Compound	Space group	Method	Drude plasma frequency [eV]
tetragonal Au24CuIn6Zn	P4/mmm	ML-r²SCAN	7.06